Estimated by a model fitted to DFT

B diffusing interstitially in monoclinic HfO2 [P2_1/c] (1- charge state) was studied in ML-predicted DFT-HSE06, where its migration barrier equals 1.9 eV.
A vacancy of O next to interstitial F in monoclinic ZrO2 [P21/c] was studied in ML-estimated DFT-HSE06 (remark: shallow levels aren't counted), where its trap depth Ec − Et (2+/1+) equals 4.66 eV.
The (N(Ga) + Al(Ga)) complex in hexagonal GaN was studied in ML-DFT-HSE06, where its complex binding energy for Al(Ga)× + N(Ga)•• -> (Al(Ga)-N(Ga))•• (positive = bound) equals 0.07 eV.
Within ML-DFT-HSE06, the (N(i) + Cl(O)) complex in β-Ga2O3 (remark: shallow levels aren't counted) is found to have a trap level Et − Ev (2+/0) of 1.92 eV.
Within ML-estimated DFT-HSE06, the (Sc(Ge) + Sc(Ge)) complex in zinc-blende SiGe (modeled as an ordered alloy) (remark: shallow levels aren't counted) is found to have a trap depth Ec − Et (0/1-) of 1.04 eV.
Within ML-estimated DFT-HSE06, the (H(i) + Zr(La)) complex in A-La2O3 is found to have a complex binding energy for neutral defects (positive = bound) of 3.49 eV.
As on B's site next to Lu on B's site in h-BN [P63/mmc] was studied in surrogate DFT-HSE06, where its complex binding energy for Fermi energy at mid-gap (positive = bound) equals 0.49 eV.
Within ML-predicted DFT-HSE06, the (Re(Mg) + Na(Mg)) complex in periclase (MgO) (remark: shallow levels aren't counted) is found to have a trap level Et − Ev (1+/0) of 3.84 eV.